Estimated by a model fitted to DFT

We ran ML-r2SCAN+rVV10 on a cubic Co<sub>2</sub>MnSi(110)/tetragonal lanthanum copper oxyselenide (100) junction (remark: this method failed a lab check: work of separation) and found that its ideal work of separation (W<sub>sep</sub>) is 1.5 J/m².
When a tetragonal titanium trialuminide (101)/cubic Cu<sub>3</sub>Au(111) junction is calculated with ML-r2SCAN+rVV10, the ideal work of separation (W<sub>sep</sub>) is 3.3 J/m².
We ran ML-r2SCAN+rVV10 on a cubic cesium hydride (100)/cubic K<sub>2</sub>Pt(110) junction and found that its ideal work of separation (W<sub>sep</sub>) is 0.3 J/m².
When a CsCl-type PrHg(100)/cubic silicon(111) junction is calculated with ML-r2SCAN+rVV10 (remark: this method failed a lab check: work of separation), the ideal work of separation (W<sub>sep</sub>) is 2.8 J/m².
We ran ML-r2SCAN+rVV10 on Pm-3m YZn(111) on I4/mcm KInTe2(100) (remark: this method failed a lab check: work of separation) and found that its ideal work of separation (W<sub>sep</sub>) is 1.6 J/m².
When Rh(111) on N-ended Ti3AlN(001) (antiperovskite structure) is calculated with ML-r2SCAN+rVV10 (remark: this method has passed no lab check, and failed one on pairs that react), the separation work is 4.5 J/m².
When a cubic YZn(100)/tetragonal BST50(110) [perovskite (100)] junction is calculated with ML-r2SCAN+rVV10 (remark: this method failed a lab check: work of separation), the ideal work of separation (W<sub>sep</sub>) is 2.5 J/m².
We ran ML-r2SCAN+rVV10 on a hexagonal hafnium(10-11)/orthorhombic Nb<sub>2</sub>B<sub>3</sub>(111) junction and found that its ideal work of separation (W<sub>sep</sub>) is 4.2 J/m².
We ran ML-r2SCAN+rVV10 on an orthorhombic lanthanum scandate (100)/orthorhombic barium titanate (010) junction and found that its ideal work of separation (W<sub>sep</sub>) is 2.7 J/m².
When P63/mmc RhTe(10-11) on Pmn21 Ag3AsS4(010) is calculated with ML-r2SCAN+rVV10 (remark: this method failed a lab check: work of separation), the ideal work of separation (W<sub>sep</sub>) is 1.3 J/m².
When a CsCl-type YbIn(110)/marcasite-type copper diselenide (101) junction is calculated with ML-r2SCAN+rVV10, the ideal work of separation (W<sub>sep</sub>) is 2.4 J/m².
When I4/mmm VNi3(001) on P-3m1 CaMg2Bi2(0001) is calculated with ML-r2SCAN+rVV10 (remark: this method failed a lab check: work of separation), the ideal work of separation (W<sub>sep</sub>) is 2 J/m².
We ran ML-r2SCAN+rVV10 on R-3c RhF3(01-12) on R-3c TeO3(01-12) and found that its ideal work of separation (W<sub>sep</sub>) is 2.7 J/m².
We ran ML-r2SCAN+rVV10 on a film of potassium(110) on sodium fluoride (110) (rock salt type) (remark: this method failed a lab check: a work of adhesion's change between two substrates) and found that its separation work is 0.4 J/m².
When a film of cerium(111) on TiSi-terminated pentatitanium trisilicide (10−11) (Mn5Si3 type) is calculated with ML-r2SCAN+rVV10 (remark: this method has passed no lab check, and failed one on pairs that react), the separation work is 2.8 J/m².
We ran ML-r2SCAN+rVV10 on an orthorhombic Y<sub>3</sub>Ge<sub>5</sub>(001)/tetragonal Ba<sub>2</sub>ZrO<sub>4</sub>(001) junction (remark: this method failed a lab check: work of separation) and found that its ideal work of separation (W<sub>sep</sub>) is 0.7 J/m².
We ran ML-r2SCAN+rVV10 on Cmcm CaAg(001) on Pmn21 Cu2ZnSiS4(010) (remark: this method failed a lab check: work of separation) and found that its ideal work of separation (W<sub>sep</sub>) is 1.1 J/m².
We ran ML-r2SCAN+rVV10 on a film of copper(001) on molybdenum dioxide (100) (tugarinovite type) (remark: this method has passed no lab check, and failed one on pairs that react) and found that its separation work is 1.6 J/m².
When Pm-3n V3Si(100) on Pmmm KAuO2(001) is calculated with ML-r2SCAN+rVV10 (remark: this method failed a lab check: work of separation), the ideal work of separation (W<sub>sep</sub>) is 0.4 J/m².
When a CrB-type tantalum monoboride (010)/rhombohedral calcium cyanamide (01-12) junction is calculated with ML-r2SCAN+rVV10 (remark: this method failed a lab check: work of separation), the ideal work of separation (W<sub>sep</sub>) is 1.4 J/m².
We ran ML-r2SCAN+rVV10 on Fm-3m Al(111) on P-3m1 ZrTe2(0001) and found that its ideal work of separation (W<sub>sep</sub>) is 0.6 J/m².
We ran ML-r2SCAN+rVV10 on P6/mmm HfB2(10-11) on P42/mnm MgH2(110) (remark: this method failed a lab check: work of separation) and found that its ideal work of separation (W<sub>sep</sub>) is 1.6 J/m².
When Fm-3m K2S(110) on Fd-3m C(110) is calculated with ML-r2SCAN+rVV10, the ideal work of separation (W<sub>sep</sub>) is 0.8 J/m².
When a cubic magnesium stannide (111)/hexagonal CaAgAs(10-10) junction is calculated with ML-r2SCAN+rVV10, the ideal work of separation (W<sub>sep</sub>) is 1.2 J/m².
When a tetragonal silver indium sulfide (110)/tetragonal InGaP<sub>2</sub>(112) [zincblende (110)] junction is calculated with ML-r2SCAN+rVV10, the ideal work of separation (W<sub>sep</sub>) is 1.4 J/m².
When a hexagonal yttrium diboride (10-11)/cubic cadmium sulfide (110) junction is calculated with ML-r2SCAN+rVV10 (remark: this method failed a lab check: work of separation), the ideal work of separation (W<sub>sep</sub>) is 1.8 J/m².
When a cubic sodium bromide (110)/half-Heusler ZrCoBi(110) junction is calculated with ML-r2SCAN+rVV10, the ideal work of separation (W<sub>sep</sub>) is 1 J/m².
When a tetragonal Zr<sub>3</sub>Te(100)/orthorhombic lead zirconate (001) junction is calculated with ML-r2SCAN+rVV10 (remark: this method failed a lab check: work of separation), the ideal work of separation (W<sub>sep</sub>) is 2.2 J/m².
When a tetragonal zinc gallium telluride (100)/tetragonal magnesium silicon arsenide (101) junction is calculated with ML-r2SCAN+rVV10, the ideal work of separation (W<sub>sep</sub>) is 0.5 J/m².
We ran ML-r2SCAN+rVV10 on a perovskite Ti<sub>3</sub>AlC(100)/rutile iridium oxide (110) junction and found that its ideal work of separation (W<sub>sep</sub>) is 4.8 J/m².
When a WC-type zirconium monotelluride (10-11)/tetragonal Sr<sub>4</sub>As<sub>2</sub>O(001) junction is calculated with ML-r2SCAN+rVV10 (remark: this method failed a lab check: work of separation), the ideal work of separation (W<sub>sep</sub>) is 1.3 J/m².
We ran ML-r2SCAN+rVV10 on a tetragonal MnIr(101)/cubic ZrRh<sub>3</sub>(100) junction and found that its ideal work of separation (W<sub>sep</sub>) is 4.7 J/m².